Neural-network predictions (not calculations).

Compound & Symmetry & Method & Highest longitudinal-optic (LO) polar mode frequency [cm⁻¹] \\
\hline
ordered Cs0.5Li0.5NH2CrO3 & P-1, triclinic & ML-r²SCAN & 3544 \\
SrAsO3H & P-1 & ML-r2SCAN and HSE06 & 3466 \\
In2MnS3Te & P1, triclinic & ML-r2SCAN and HSE06 & 338 \\
SrMo2O7 & P21 & ML-r²SCAN & 1007 \\
BaGeF6 (barium hexafluorogermanate) & P21/c, monoclinic & ML-r²SCAN & 675 \\
GaInO6W & P-31c, trigonal & ML-r²SCAN & 782 \\
YSb3Se6 & P21/m & ML-r2SCAN and r2SCAN+rVV10 & 231 \\
K3(C12H12)I & R-3m, rhombohedral & ML-r²SCAN & 3069 \\
La2STe2 & R3m, rhombohedral & ML-r2SCAN+rVV10 and r2SCAN & 279 \\
ordered Sr0.25Ca0.75O & R-3, rhombohedral & ML-r2SCAN+U and HSE06 & 553 \\
Li2TeO4 (lithium tellurate) & R-3c, rhombohedral & ML-r²SCAN & 799 \\
Li2O6SnW & Pnn2, orthorhombic & ML-r²SCAN & 893 \\
AsO7RbSi2 & P42/m, tetragonal & ML-r²SCAN & 1180 \\
K3SmP2S8 & P21 & ML-r2SCAN and r2SCAN+rVV10 & 634 \\
MgO8P2Sn & C2/m, monoclinic & ML-r²SCAN & 1253 \\
GaGePaO6 & P42nm & ML-r2SCAN+U and HSE06 & 791 \\
B12BrH12Rb3 & R-3m, rhombohedral & ML-r²SCAN & 2619 \\
RbKGa2O4 & P21/m & ML-r2SCAN+rVV10 and r2SCAN & 786 \\
Ba3Zn5La2O11 & F-43m & ML-r²SCAN & 618 \\
Cd2LiO10P3 & P21/m, monoclinic & ML-r2SCAN+U and HSE06 & 1287 \\
SrCa4Nb2CN8 & P-1 & ML-r²SCAN & 1730 \\
RbSmP2S6 & P21 & ML-r²SCAN & 662 \\
AgF6U & R-3, rhombohedral & ML-r2SCAN+U and HSE06 & 607 \\
BaNiO3 & I-43m & ML-r2SCAN+U and HSE06 & 674 \\
Ac2DyO10Sr3Ta & Fd-3m, cubic & ML-r²SCAN & 697 \\
AlO6ScZn3 & P-3m1, trigonal & ML-r²SCAN & 749 \\
SnW2O8 & C2/m & ML-r2SCAN+rVV10 and r2SCAN & 1022 \\
ordered Al6CdSb2.5As5.5 & Pnnm, orthorhombic & ML-r2SCAN and r2SCAN+rVV10 & 395 \\
Cs4Sr18As5P13 & Pnma & ML-r2SCAN and r2SCAN+rVV10 & 337 \\
BaO10Pr2Sn3 & Cmcm, orthorhombic & ML-r²SCAN & 724 \\
ZnF2 (zinc difluoride) & P3121, trigonal & ML-r²SCAN & 558 \\
NiCoP2O7 & C2 & ML-r2SCAN+U and HSE06 & 1252 \\